Machine-learning estimates, not calculations

Compound & Functional & Remark & Result \\
\hline
TiRe (100)/ZnSb2O6 (100) junction & ML-estimated r2SCAN+rVV10 & this method failed a lab check: work of separation & work of interfacial separation 4.2 J m-2 \\
P63/mmc Hf(10-10) on P21/m TaSe3(10-1) & ML-estimated r2SCAN+rVV10 & - & work of interfacial separation 2.3 J m-2 \\
V2O5 (001)/FeBO3 (10-14) junction & ML-estimated r2SCAN+rVV10 & - & work of interfacial separation 0.3 J m-2 \\
YFeO3 (100)/ScPtSb (110) junction & ML-estimated r2SCAN+rVV10 & - & work of interfacial separation 1.9 J m-2 \\
TaTe2 (20-1)/SiS2 (100) junction & ML-estimated r2SCAN+rVV10 & this method failed a lab check: work of separation & work of interfacial separation 0.2 J m-2 \\
R-3m PtCoO2(01-12) on I-42d ZnGeAs2(101) & ML-estimated r2SCAN+rVV10 & this method failed a lab check: work of separation & work of interfacial separation 0.8 J m-2 \\
PtGe2 (110)/AlB2 (10-12) junction & ML-estimated r2SCAN+rVV10 & - & work of interfacial separation 2 J m-2 \\
Zn(0001) on Nb2C(0001) (anti-CdI2 structure) & ML-estimated r2SCAN+rVV10 & this method has passed no lab check, and failed one on pairs that react & work of separation (WoS) 3.4 J m-2 \\
Hf5Te4 (100)/rhombohedral LaAlO3 (11-20) junction & ML-estimated r2SCAN+rVV10 & this method failed a lab check: work of separation & work of interfacial separation 0.8 J m-2 \\
Pt (110)/ThNi2 (0001) junction & ML-estimated r2SCAN+rVV10 & - & work of interfacial separation 5 J m-2 \\
MnIr (112)/ZnGeN2 (010) junction & ML-estimated r2SCAN+rVV10 & this method failed a lab check: work of separation & work of interfacial separation 2.6 J m-2 \\
Ru2Si (001)/Cs2ZrCl6 (100) junction & ML-estimated r2SCAN+rVV10 & this method failed a lab check: work of separation & work of interfacial separation 0.4 J m-2 \\
Pnnm CuSe2(101) on P4/mmm CoPt(100) & ML-estimated r2SCAN+rVV10 & - & work of interfacial separation 2.6 J m-2 \\
Pm-3m LaPd3(110) on C2/m Nb2Se(001) & ML-estimated r2SCAN+rVV10 & - & work of interfacial separation 1.9 J m-2 \\
ScB12 (111)/HfMo2 (111) junction & ML-estimated r2SCAN+rVV10 & - & work of interfacial separation 7.9 J m-2 \\
Zr5Te6 (11-20)/AgCd2GaS4 (100) junction & ML-estimated r2SCAN+rVV10 & this method failed a lab check: work of separation & work of interfacial separation 1.4 J m-2 \\
Pnma Co2Si(100) on Fdd2 Ag2O3(010) & ML-estimated r2SCAN+rVV10 & this method failed a lab check: work of separation & work of interfacial separation 5.5 J m-2 \\
LaCd (111)/In (110) junction & ML-estimated r2SCAN+rVV10 & - & work of interfacial separation 2.1 J m-2 \\
Hf3AlN (001)/LaCu2 (10-11) junction & ML-estimated r2SCAN+rVV10 & - & work of interfacial separation 2.6 J m-2 \\
Ti2O (01-11)/Li2S (111) junction & ML-estimated r2SCAN+rVV10 & this method failed a lab check: work of separation & work of interfacial separation 0.7 J m-2 \\
VTc (110)/Ca2Ta2O7 (110) junction & ML-estimated r2SCAN+rVV10 & this method failed a lab check: work of separation & work of interfacial separation 1 J m-2 \\
Ir (001)/TiSi2 (001) (C54 type) interface & ML-estimated r2SCAN+rVV10 & this method has passed no lab check, and failed one on pairs that react & work of separation (WoS) 5.6 J m-2 \\
LuS (100)/LaPt2 (110) junction & ML-estimated r2SCAN+rVV10 & - & work of interfacial separation 2.2 J m-2 \\
P213 RhSi(100) on P42/n Nb3Si(100) & ML-estimated r2SCAN+rVV10 & - & work of interfacial separation 3.7 J m-2 \\
Ni (001)/BaO-terminated cubic perovskite-structured BaSnO3 (001) interface & ML-estimated r2SCAN+rVV10 & this method failed a lab check: a work of adhesion's change between two substrates & work of separation (WoS) 1 J m-2 \\
Ti8C5 (0001)/IrSi (010) junction & ML-estimated r2SCAN+rVV10 & - & work of interfacial separation 5 J m-2 \\
Mo2N (001)/RbYS2 (0001) junction & ML-estimated r2SCAN+rVV10 & this method failed a lab check: work of separation & work of interfacial separation 0.3 J m-2 \\
SrAg5 (0001)/AgBr (110) junction & ML-estimated r2SCAN+rVV10 & this method failed a lab check: work of separation & work of interfacial separation 1.4 J m-2 \\
MgAg (100)/rock-salt NbN (100) junction & ML-estimated r2SCAN+rVV10 & - & work of interfacial separation 1.3 J m-2 \\
In (110)/hexagonal Co (0001) junction & ML-estimated r2SCAN+rVV10 & - & work of interfacial separation 2.3 J m-2 \\
SrPd5 (10-10)/PdF4 (010) junction & ML-estimated r2SCAN+rVV10 & this method failed a lab check: work of separation & work of interfacial separation 4 J m-2 \\
NbB (001)/NdSe (100) junction & ML-estimated r2SCAN+rVV10 & - & work of interfacial separation 2.3 J m-2 \\